Machine-learning estimates, not calculations

ML-HSE06 predicts that a N atom occupying an O lattice site next to a vacant O site (N_O–Va_O) in monoclinic hafnia [P2₁/c] (remark: shallow levels aren't counted) has a (+/0) CTL above the VBM of 4.04 eV.